{"formula": "AlZn₂Ga₂FeO₈", "sg": "P1̄", "xc": "ML-r2SCAN meta-GGA", "static relative permittivity": 11.5}
{"formula": "Zr₂Ga₂O₇", "sg": "I4₁/amd", "xc": "ML-r2SCAN+U and HSE06", "static relative permittivity": 17.9}
{"formula": "C₆H₆AgLiN₄", "sg": "P2₁/c", "xc": "ML-r2SCAN meta-GGA", "static relative permittivity": 4.18}
{"formula": "Li₂ZrS₃", "sg": "R3̄", "xc": "ML-HSE06 hybrid DFT", "static relative permittivity": 26.2}